Properties predicted by machine learning for real and hypothetical materials:

When Cr2TiScCa6O14 in Pm is calculated with ML-HSE, the estimated band gap is 1.76 eV.
When AgCd3K2Cs2Cl11 in Pm is calculated with ML-r2SCAN+rVV10, the electron effective mass is 0.46 m_e.
We ran ML-PBEsol + spin-orbit coupling on Ge3Te4 in Fd-3m and found that its resistivity at 300 K is 62 μΩ cm.
When a Zr18N19(10-10) slab in P6/mmm is calculated with ML-RPBE, the adsorption energy of CO by RPBE is -1.40 eV.
We ran ML-HSE on MoTi15Pb8O40 in Cm and found that its electronic permittivity is 5.32.
We ran ML-r²SCAN on a (11-20)-oriented surface of K3Cu(CN)4 (potassium tetracyanocuprate(I)) in R3c and found that its ionization potential is 5.41 eV.
We ran ML-r2SCAN+rVV10 on Zn0.62La0.38Ox glass (remark: a learned potential made the glass) and found that its density is 5.94 g/cm³.
We ran ML-r²SCAN on the (11-22) surface of TbPt3B2 in P6/mmm and found that its work function is 4.22 eV.